All results below come from a machine-learned surrogate that estimates what the named method would give; none is a calculation or measurement. Some random noise has been added.

Our ML-estimated HSE06 estimate of the pair binding strength (energy by which the neutral pair lies below its separate neutral constituents) for the nearest-neighbour configuration of H at a site normally held by N and Ni at an interstitial site in BN (P63/mmc) is 5.5 eV.
ML-estimated HSE06 | one Na atom in an interstitial position with an interstitial Li atom as its nearest neighbour in Ge | pair stabilization energy (energy saved by combining two neutral defects into a neutral complex) | 0.99 eV
System: an interstitial Mn atom held at the dopant-decorated vacancy C2V in silicon; functional: ML-estimated HSE06; capture energy (drop in energy on adding one neutral interstitial to the neutral cluster): 3.6 eV.
Modelling Sb(0001) on Si-ended CoSi(111) (FeSi structure) with a sheet density of 2.3e14 F atoms per cm² between them (remark: this method has passed no lab check, and failed one on pairs that react) with ML-estimated r2SCAN+rVV10, one finds that the relaxed separation work is 1.11 J/m2.
Evaluating the interfacial dopant segregation energy for the amorphous Y0.8Al0.2O1.5/Si(001) interface with an extra Cl atom between lattice sites (remark: an idealized interface; a learned potential made the glass) with ML-estimated r2SCAN gives -5.4 eV.
The ML-estimated HSE06 data give the neutral-pair binding energy for the first-neighbour pair formed by Nb at a site normally held by Ge and the Ni interstitial in germanium as 2.1 eV.
Entry for Cr at a site normally held by Ge and the Nb-on-Ge substitution side by side in germanium: ML-estimated HSE06 neutral-state binding energy = 2.5 eV.
Entry for the nearest-neighbour pair of an extra Al atom between lattice sites and interstitial N in SiGe: ML-estimated HSE06 binding energy (neutral pair relative to its separate neutral parts, positive if bound) = 2.7 eV.
At the ML-estimated r2SCAN level, the relaxed adhesion energy (work per area to split the interface, minimized over which surface keeps the impurity) for the Pd(001)/lithiophosphate-type Li3PO4(010) interface after the addition of O at a dose of 1.1e15 cm^-2 (remark: not checked against measurements) is 0.2 J/m².
Our ML-estimated HSE06 estimate of the neutral complex binding energy for the first-neighbour pair formed by the Cd-on-La substitution and Mg at a site normally held by Al in rhombohedral LaAlO3 is 0.70 eV.
In this work, the segregation energy (energy change on moving the dopant from inside the semiconductor to its most stable interface site) for one N atom in an interstitial position at the Si(111) face beneath a layer of HfRh3 (remark: an idealized interface) at the ML-estimated r2SCAN level is -1.92 eV.
Note on the interface between TiAl(101) and HfO2(210) (polar orthorhombic hafnia structure) containing Si impurities at 3.5e14 cm⁻² (remark: not checked against measurements): separation energy per unit area (after relaxation, impurity kept on the side that minimizes the energy) with ML-estimated r2SCAN is 0.83 J/m².
If you need the relaxed work of separation (cost per unit area of detaching the film, with the impurity on the more favourable face) for the Cu(111)/TeO2(101) (paratellurite structure) interface after the addition of 3.5e14 atoms/cm² of O (remark: this method failed a lab check: a work of adhesion's change between two substrates), ML-estimated r2SCAN+rVV10 gives 0.8 J/m2.
If you need the film-substrate work of separation (including relaxation, with the impurity remaining on the surface where it is more stable) for Al(111) bonded to Ti-ended Mn5Si3-type Ti5Si3(0001) with S impurities at 4.2e14 cm⁻² in between (remark: this method has passed no lab check, and failed one on pairs that react), ML-estimated r2SCAN+rVV10 gives 1.1 J/m².
ML-estimated HSE06 predicts the binding energy (drop in energy from two distant neutral defects to one neutral pair) for substitutional Ba immediately neighbouring a substitutional B atom in germanium to be about 0.6 eV.
